Machine-learning estimates, not calculations

Compound & Method & Remark & Work of separation [J/m²] \\
\hline
Cr(100)/RbGeI$_3$(100) & estimated r²SCAN+rVV10 & this method failed a lab check: work of separation & 1.18 \\
TaP(001)/Sc$_2$C(0001) & estimated r²SCAN+rVV10 & - & 3.22 \\
Pd(111)/AgAlTe$_2$(101) & estimated r²SCAN+rVV10 & this method failed a lab check: work of separation & 2.23 \\
CoGa$_3$(111)/MgB$_2$(10-11) & estimated r²SCAN+rVV10 & - & 1.95 \\
Pnnm NiSb2(110) on R-3m MoB2(01-12) & estimated r²SCAN+rVV10 & - & 2.76 \\
CoSi$_2$(110)/PdHg(110) & estimated r²SCAN+rVV10 & - & 2.56 \\
Os(0001)/CdSiAs$_2$(110) & estimated r²SCAN+rVV10 & this method failed a lab check: work of separation & 2.76 \\
Zr(10-11)/Pt$_2$B(0001) & estimated r²SCAN+rVV10 & - & 4.72 \\
P-6m2 WC(10-11) on P42/mnm GeO2(110) & estimated r²SCAN+rVV10 & this method failed a lab check: work of separation & 2.11 \\
R-3m BaGeF6(01-12) on P42/mnm TiO2(100) & estimated r²SCAN+rVV10 & - & 0.65 \\
Fm-3m TiC(100) on P21/m ZrS3(001) & estimated r²SCAN+rVV10 & this method failed a lab check: work of separation & 0.41 \\
Cu(110)/Mo$_3$B$_2$(110) & estimated r²SCAN+rVV10 & - & 3.94 \\
Nb$_3$Ge(111)/hexagonal CdSe(10-10) & estimated r²SCAN+rVV10 & this method failed a lab check: work of separation & 1.73 \\
Pnma PdGe(101) on P3121 BeF2(10-11) & estimated r²SCAN+rVV10 & this method failed a lab check: work of separation & 0.48 \\
V$_2$AlC(0001)/WC(10-10) & estimated r²SCAN+rVV10 & - & 6.39 \\
IrO$_2$(100)/MnAs(10-10) & estimated r²SCAN+rVV10 & - & 2.43 \\
HfN(100)/SrCaGe(100) & estimated r²SCAN+rVV10 & this method failed a lab check: work of separation & 0.75 \\
Ti$_2$AlC(0001)/trigonal La$_2$O$_3$(0001) & estimated r²SCAN+rVV10 & this method failed a lab check: work of separation & 2.25 \\
Rh(100)/Zr$_2$N$_2$S(0001) & estimated r²SCAN+rVV10 & this method failed a lab check: work of separation & 2.8 \\
BaSnO$_3$(100)/PrN(100) & estimated r²SCAN+rVV10 & - & 1.71 \\
In(101)/Bi(01-12) & estimated r²SCAN+rVV10 & - & 0.75 \\
Ta$_2$C(0001)/LaCu$_2$(10-11) & estimated r²SCAN+rVV10 & - & 3.31 \\
Al(100)/tetragonal PbTiO$_3$(100) & estimated r²SCAN+rVV10 & this method failed a lab check: work of separation & 1.61 \\
PtO$_2$(010)/Ta$_3$N$_5$(023) & estimated r²SCAN+rVV10 & - & 1.66 \\
ScPt$_3$(111)/Rb$_2$S(111) & estimated r²SCAN+rVV10 & this method failed a lab check: work of separation & 1.08 \\
SrAg$_5$(11-21)/Pt$_2$Ge$_3$(100) & estimated r²SCAN+rVV10 & - & 2.02 \\
TaSi$_2$(0001)/Os(0001) & estimated r²SCAN+rVV10 & - & 5.71 \\
NdCd(110)/Ti$_3$AlC(100) & estimated r²SCAN+rVV10 & - & 2.34 \\
thortveitite-structured Y$_2$Si$_2$O$_7$(110) with a Ti(0001) overlayer & estimated r²SCAN+rVV10 & this method failed a lab check: a work of adhesion's change between two substrates & 1.86 \\
RuSb$_2$(010)/YNiSb(110) & estimated r²SCAN+rVV10 & - & 1.49 \\
MoC(10-10)/Ti$_3$B$_4$(001) & estimated r²SCAN+rVV10 & - & 4.87 \\
P63/mmc Er(0001) on Pn-3m SiC2N4(111) & estimated r²SCAN+rVV10 & this method failed a lab check: work of separation & 2.26 \\